Machine-learning estimates, not calculations

Formula	Symmetry	System	Functional	Result
monoclinic HfO2	P21/c	nearest-neighbor pair of a Co interstitial and substitutional Be on the Hf sublattice	surrogate HSE06	fixed-charge binding energy for Be_Hf(-1) + Co_i(+2) → Be_Hf–Co_i(+1) 3.02 eV
wurtzite GaN	-	F_N-Ga_i complex	estimated HSE06	energy gain upon F_N(+2) + Ga_i(+1) → F_N–Ga_i(+3) 0.29 eV